These calculated values have been blurred a little, so none is exact.

What does approximate DFT-HSE06 give for the binding energy (positive if they attract) (between neutral defects) of C_Si-Hf_Si in α-quartz SiO2 (remark: C_Si–Hf_Si can rearrange into a lower defect)? about 0.6 eV.
The entry for O on N's site next to a vacancy of N in beta-Si3N4 (P63/m) (remark: the host may rearrange around O_N(0)) records the approximate DFT-HSE06 binding energy (positive if they attract) (between neutral defects) as about 2.88 eV.
The entry for B_Ga-N_i in GaN records the approximate DFT-HSE06 binding energy (positive if they attract) (between neutral defects) as about 2.08 eV.
Note on As_Si-Zr_Si in alpha-quartz SiO2: binding energy (positive if they attract) (between neutral defects) with approximate DFT-HSE06 is 0.72 eV.
The approximate DFT-HSE06 data give the binding energy (positive if they attract) (between neutral defects) for Nb_Hf-Vac_Hf in monoclinic HfO2 (remark: the host may rearrange around Nb_Hf–v_Hf(0); Nb_Hf–v_Hf can rearrange into a lower defect; the host may rearrange around v_Hf(0)) as about 1.92 eV.
